Source of all values: a machine-learned model estimating the named method's output, not calculations or measurements. Some random noise has been added.

For reference, the ML-HSE06 pair binding energy (neutral charge states, negative if unbound) for a complex of one Ba atom in place of a host Si atom and Br occupying one Ge site at nearest-neighbour separation in SiGe, ordered as zinc blende (the real alloy is random) is 3.4 eV.
The ML-HSE06 prediction for the binding energy (drop in energy from two distant neutral defects to one neutral pair) of a single Mn atom replacing Ge in the first coordination shell of an interstitial F atom in SiGe (F-43m) is about 1.04 eV.
Method: ML-HSE06; property: defect binding energy (pair and separate parts all uncharged, positive means bound); structure: SiGe, ordered as zinc blende (the real alloy is random) containing substitutional In on the Ge site and the B-on-Si substitution as nearest neighbours; value: 0.5 eV.
Result for the S interstitial as a nearest neighbour of a single La atom replacing Ge in germanium (remark: all defects neutral), ML-HSE06 level, binding energy: 1.58 eV.
With exchange and correlation described by ML-HSE06, the complex binding energy (sum of the two neutral formation energies minus that of the neutral pair) for an interstitial Sc atom and a single Zn interstitial in adjacent positions in the SiGe, ordered as zinc blende (the real alloy is random) lattice is 1.3 eV.
Property: binding energy (cost of moving the two defects far apart, all species neutral); system: Ni at an interstitial site and substitutional Sr on the Si site side by side in silicon; ML-HSE06 value: 2.3 eV.
We report the ML-HSE06 incremental interstitial binding energy for the complex formed when an interstitial C atom joins the vacancy-centred Ga4V cluster in silicon (remark: all defects neutral) as about 3.54 eV.
The ML-HSE06 functional places the stepwise interstitial binding energy for the vacancy-centred Te2V cluster in Si with interstitial S attached (remark: all defects neutral) at about 3.3 eV.
Property: total association energy (energy released when the vacancy and all dopants come together, all species neutral); system: the dopant-decorated vacancy InSe3V in silicon; ML-HSE06 value: 9.4 eV.
For a system consisting of interstitial S in the first coordination shell of interstitial F in Si (Fd-3m), the ML-HSE06 pair dissociation energy (energy needed to split the neutral pair into isolated neutral defects) is 1.4 eV.
This section concerns the vacancy-centred Se3ZnV cluster in Si, whose vacancy-dopant cluster binding energy (amount by which the neutral cluster lies below all its isolated neutral parts) in ML-HSE06 is 10.3 eV.
System: Na at an interstitial site attached to a cluster of three Sb substituted next to a vacancy in Ge (Fd-3m); functional: ML-HSE06; sequential binding energy (energy with which the preformed neutral cluster holds one further neutral interstitial): 1.2 eV.
